Note: every value here is a machine-learned estimate of the named method's result; none was calculated or measured. Some random noise has been added.

The estimated hybrid DFT (HSE06) value of the capture energy (drop in energy on adding one neutral interstitial to the neutral cluster) for the Co_i defect trapped by a complex of one vacancy and one Sb on adjoining lattice sites in diamond-cubic germanium is 3.5 eV.
Note on Y_{Si}-S_{i} in zincblende SiGe (F-43m, No. 216, ordered alloy): binding energy (positive if they attract) (between neutral defects) with estimated hybrid DFT (HSE06) is 2.0 eV.
For diamond cubic Si containing interstitial boron attached to the Al2V complex, we find the estimated hybrid DFT (HSE06) trapping energy (energy released when the neutral cluster binds one more neutral interstitial) to be 5.6 eV.
Within estimated hybrid DFT (HSE06), the Eb (neutral defects, positive = bound) for a defect pair of an interstitial Ni atom and Hf incorporated on the Ge sublattice in zinc-blende Si₀.₅Ge₀.₅ (ordered alloy structure) comes to about 1.1 eV.
Estimated hybrid DFT (HSE06) puts the overall binding energy for the vacancy-dopant cluster N2Be2V in diamond-cubic germanium (Fd-3m, No. 227) (remark: all defects neutral) at 4.8 eV.
If estimated hybrid DFT (HSE06) is used for the Li_Ge-Cr_i complex in zinc-blende SiGe (F-43m, #216, modeled as an ordered alloy), the resulting binding energy (positive if they attract) (between neutral defects) is about 2.3 eV.
The value we adopt for the estimated hybrid DFT (HSE06) binding energy (positive if they attract) (between neutral defects) of the nickel interstitial neighboring tellurium on a lattice site in α-Ge is 0.41 eV.
The short answer is that the estimated hybrid DFT (HSE06) association energy (neutral defects, > 0 is attractive) for interstitial Mn next to interstitial O in zinc-blende SiGe (F-43m, an ordered alloy) is about 0.8 eV.
Turning to a nearest-neighbor Na_i–W_Ge pair in α-germanium, the estimated hybrid DFT (HSE06) binding energy Eb (neutral pair from neutral constituents, isolated defects minus complex) amounts to 0.9 eV.
For reference, the estimated hybrid DFT (HSE06) binding energy of the complex (neutral defects, positive = bound) for Zr on Ge's site next to interstitial Mo in diamond-cubic Ge (Fd-3m) is about 1.8 eV.
Based on estimated hybrid DFT (HSE06), the total binding energy (energy released on assembling the neutral cluster from isolated neutral defects) for the vacancy-centred S2C2V cluster in diamond cubic Si is estimated at 7.00 eV.
In this work, the E_b (isolated defects minus complex) for neutral pair from neutral constituents for the Cr_Si–Mo_Si pair in Si-I at the estimated hybrid DFT (HSE06) level is about 1.48 eV.
For reference, the estimated hybrid DFT (HSE06) E_bind (positive if bound) for neutral pair from neutral constituents for a Cu interstitial defect adjacent to a Zr interstitial defect in zinc-blende Si0.5Ge0.5 (an ordered alloy) is 0.6 eV.
Property: binding energy (positive if they attract) (between neutral defects); system: a complex of vanadium at an interstitial site and substitutional Se in Si; estimated hybrid DFT (HSE06) value: about 1.1 eV.
